formula; theory; remark; conduction band offset E_c(insulator) − E_c(semiconductor) [eV]
a-Si0.9Ca0.1O1.9/4H-SiC interface; ML-r²SCAN with hybrid band edges; "a learned potential made the glass; this method failed a lab check"; 2.8
a-Nd2Ti2O7/GaSb interface; ML-r²SCAN with hybrid band edges; "a learned potential made the glass; this method failed a lab check; 4f levels left out"; 1.7